Machine-learning estimates, not calculations

[ML-predicted HSE06] bixbyite In2O3, Mg_In-P_O complex: binding energy (positive if they attract) (Fermi level at the conduction band's bottom) = -0.18 eV